A fitted model's guesses.

| Formula | Space group | Method | Electron work function [eV] |
|---|---|---|---|
| Co3As12Ru15Rh8(11-20) surface | No. 156 | ML-DFT (r2SCAN) | 4.68 |
| In2Te2Rh2Au(100) surface | No. 109 | ML-DFT (r2SCAN) | 4.48 |